# Predictions of a model fitted to DFT for possibly hypothetical materials (not first-principles results)

LaZn3N3 in P6_3/mmc; ML-r²SCAN; ε(0): 30